Surrogate-model predictions

{"compound": "sodium hydride (100) [Fm-3m] deposited on tin monoxide (001) [P4/nmm]", "method": "ML-r²SCAN+rVV10", "work per unit area to separate the interface into two free surfaces [J m⁻²]": 0.2}
{"compound": "Ba2ZnN2(101) [I4/mmm] deposited on copper(I) sulfide (102) [P43212]", "method": "ML-r²SCAN+rVV10", "work per unit area to separate the interface into two free surfaces [J m⁻²]": 1.4}
{"compound": "YGe(010) [Cmcm] deposited on nickel(111) [Fm-3m]", "method": "ML-r²SCAN+rVV10", "work per unit area to separate the interface into two free surfaces [J m⁻²]": 3.5}
{"compound": "tungsten(111) [Pm-3n] deposited on PtSn2(111) [Fm-3m]", "method": "ML-r²SCAN+rVV10", "work per unit area to separate the interface into two free surfaces [J m⁻²]": 3.2}